Machine-learning estimates, not calculations

ML-predicted HSE06 run on wurtzite GaN (P63mc), Zr on Ga's site next to interstitial Li finished: binding energy Eb (p-type limit, EF = Ev, energy cost of separating the pair) = -0.37 eV
estimated HSE06 run on polar orthorhombic HfO2 (#29), complex formed by Mo substituting for Hf and a native O interstitial finished: binding energy Eb (Mo_Hf (q = +2) + O_i (q = 0) -> (Mo_Hf–O_i) (q = +2), energy cost of separating the pair) = 0 eV
ML-HSE06 run on c-Si, complex formed by a substitutional As dopant and an interstitial Cr atom finished: binding energy Eb (p-type limit, EF = Ev, energy cost of separating the pair) = -0.41 eV
estimated HSE06 run on theta-Al2O3, complex formed by Be substituting for Al and Cu substituting for Al finished: binding energy Eb (neutral pair from neutral constituents, energy cost of separating the pair) = 0.44 eV
ML-HSE06 run on monoclinic ZrO2 (#14), complex formed by In substituting for Zr and Ta substituting for Zr finished: binding energy Eb (In_Zr (q = +1) + Ta_Zr (q = +1) -> (In_Zr–Ta_Zr) (q = +2), energy cost of separating the pair) = -0.05 eV
estimated HSE06 run on 4H-SiC (P63mc), In on C's site next to interstitial F finished: binding energy Eb (In_C (q = -1) + F_i (q = -1) -> (In_C–F_i) (q = -2), energy cost of separating the pair) = 0.09 eV
ML-estimated HSE06 run on monoclinic InGaZnO4 (#10), complex formed by W substituting for In and Zr substituting for In, an ordered alloy finished: binding energy Eb (p-type limit, EF = Ev, energy cost of separating the pair) = -0.57 eV
ML-predicted HSE06 run on wurtzite AlN (P63mc), Be on Al's site next to Sb on Al's site finished: binding energy Eb (Be_Al (q = -1) + Sb_Al (q = +2) -> (Be_Al–Sb_Al) (q = +1), energy cost of separating the pair) = 1.25 eV
surrogate HSE06 run on alpha-quartz SiO2 (#154), complex formed by I substituting for O and Nb substituting for Si finished: binding energy Eb (neutral pair from neutral constituents, energy cost of separating the pair) = 2.43 eV
ML-HSE06 run on rutile TiO2, complex formed by Mg substituting for Ti and Zr substituting for Ti finished: binding energy Eb (Mg_Ti (q = 0) + Zr_Ti (q = 0) -> (Mg_Ti–Zr_Ti) (q = 0), energy cost of separating the pair) = 0.05 eV